Provenance: each value below was estimated by a machine-learned model emulating the named method, and none was calculated or measured. Some random noise has been added.

The best-site segregation energy (interface minus semiconductor interior) obtained with ML-estimated r2SCAN for the Li/SiGe(110) heterointerface hosting an interstitial Na atom (remark: an idealized interface) is -0.94 eV.
ML-estimated HSE06 puts the pairing energy (isolated neutral defects minus neutral pair, positive if bound) for the 1NN complex of Cr at an interstitial site with N substituting for Te in zinc-blende CdTe at 2.89 eV.
The ML-estimated HSE06 prediction for the pair dissociation energy (energy needed to split the neutral pair into isolated neutral defects) of a single Mn atom replacing Si immediately neighbouring Pd at an interstitial site in SiGe, ordered as zinc blende (the real alloy is random) is about 1.70 eV.
The short answer is that the ML-estimated r2SCAN segregation energy (minimum dopant energy over interface sites minus its energy within the semiconductor) for a substitutional B atom at an interface site in the NiZn (relaxed from COD 1538139)/Si(001) stack (remark: an idealized interface) is about -0.13 eV.
In the ML-estimated r2SCAN description of Sn on a host lattice site at the Sb/Ge(110) interface (remark: an idealized interface), the dopant segregation energy is about -0.3 eV.
What does ML-estimated HSE06 give for the pairing energy (isolated neutral defects minus neutral pair, positive if bound) of one Na atom in place of a host Zn atom immediately neighbouring one B atom in an interstitial position in ZnSe? 2.8 eV.
The ML-estimated r2SCAN value of the segregation energy (dopant energy at the best interface site minus that inside the semiconductor) for Ga substituting for Ge at the interface that Ge(001) forms with ScRu (remark: an idealized interface) is about -0.8 eV.
The ML-estimated r2SCAN+rVV10 data give the relaxed work of separation (cost per unit area of detaching the film, with the impurity on the more favourable face) for an interface holding H at a coverage of 0.38 ML between Mo(110) and N-ended ε-Fe2N-type Ta2N(11-21) (remark: this method has passed no lab check, and failed one on pairs that react) as about 3.1 J/m2.
For the defect-pair binding energy (all species neutral, positive for attraction) of Sb on the Hf sublattice adjacent to the O interstitial in hafnon, HfSiO4, ML-estimated HSE06 yields 3.0 eV.
Method: ML-estimated r2SCAN+rVV10; property: relaxed work of separation (impurity left on the energetically preferred surface); structure: TiAl(101)/Hf-ended SrHfO3(010) (orthorhombic perovskite structure) with C impurities at 6.5e14 cm⁻² between film and substrate (remark: this method failed a lab check: a work of adhesion's change between two substrates); value: 1.70 J/m2.
Note that the ML-estimated r2SCAN interfacial segregation energy (energy at the preferred interface site, taking the semiconductor interior as zero) for an interstitial Pt atom at the interface that Si(001) forms with amorphous Al0.6Si0.4O1.7 (remark: an idealized interface; a learned potential made the glass) is -0.6 eV.
The ML-estimated r2SCAN result for the interfacial dopant segregation energy of Pd at an interstitial site at the interface of V3Pd (relaxed from COD 1523039) on Si(110) (remark: an idealized interface) is -1.93 eV.
For the Al3Sc(111)/Sn-ended 211 MAX-type Zr2SnC(0001) junction incorporating S impurities at 6.3e14 cm⁻² (remark: this method has passed no lab check, and failed one on pairs that react), the impurity-modified work of separation at the ML-estimated r2SCAN+rVV10 level of theory is about 0.5 J/m2.
The ML-estimated HSE06 result for the defect binding energy (pair and separate parts all uncharged, positive means bound) of an extra Ru atom between lattice sites next to an extra Zn atom between lattice sites in SiC (P63mc) is 1.4 eV.
